Crystal  Theory  Remark  Static dielectric constant ε$_0$
a-Al$_2$O$_3$–ZrO$_2$–HfO$_2$ (29 mol% Al$_2$O$_3$, 45.2 mol% ZrO$_2$, 25.8 mol% HfO$_2$)  ML-DFT (r2SCAN)  a learned potential made the glass  16.1
a-SnO$_2$–In$_2$O$_3$–Ga$_2$O$_3$–ZnO (69.5 mol% SnO$_2$, 11.6 mol% In$_2$O$_3$, 10.4 mol% Ga$_2$O$_3$, 8.5 mol% ZnO)  ML-DFT (r2SCAN)  a learned potential made the glass  14.5
a-La$_{0.45}$Ta$_{0.3}$Al$_{0.25}$O$_{1.16}$N$_{0.43}$  ML-DFT (r2SCAN)  a learned potential made the glass  20.5
a-Si$_{0.78}$Ba$_{0.22}$O$_{0.87}$N$_{0.61}$  ML-DFT (r2SCAN)  a learned potential made the glass  8.8
a-Al$_{0.64}$La$_{0.19}$B$_{0.17}$O$_{0.88}$N$_{0.41}$  ML-DFT (r2SCAN)  a learned potential made the glass  12.2
a-B$_2$O$_3$–SrO (58.7 mol% B$_2$O$_3$, 41.3 mol% SrO)  ML-DFT (r2SCAN)  a learned potential made the glass  6.86
a-Mg$_3$Ge$_{29}$Se$_{68}$ (at.%)  ML-DFT (r2SCAN)  a learned potential made the glass  8.1
a-HfO$_2$–BaO (82 mol% HfO$_2$, 18 mol% BaO)  ML-DFT (r2SCAN)  a learned potential made the glass  17.3
a-Zn$_9$Ge$_{40}$Se$_{51}$ (at.%)  ML-DFT (r2SCAN)  a learned potential made the glass  18.4
a-In$_{27}$Te$_{33}$Se$_{40}$ (at.%)  ML-DFT (r2SCAN)  a learned potential made the glass  24.0
a-TiO$_2$–Na$_2$O (93.6 mol% TiO$_2$, 6.4 mol% Na$_2$O)  ML-DFT (r2SCAN)  a learned potential made the glass  29.1
amorphous Hf37Zn34Ge17Mg12 oxide  ML-DFT (r2SCAN)  a learned potential made the glass  14.6
amorphous Nb48Ti42Ca10 oxide  ML-DFT (r2SCAN)  a learned potential made the glass  26.1
amorphous Mo30La26Si26Zr18 oxynitride with 39% N  ML-DFT (r2SCAN)  a learned potential made the glass  19.8
a-In$_2$O$_3$–SiO$_2$–ZnO (55 mol% In$_2$O$_3$, 23.3 mol% SiO$_2$, 21.7 mol% ZnO)  ML-DFT (r2SCAN)  a learned potential made the glass  14.0
a-In$_2$O$_3$-ZnO-SnO$_2$ (molar ratio 34.2:51:14.8)  ML-DFT (r2SCAN)  a learned potential made the glass  15.2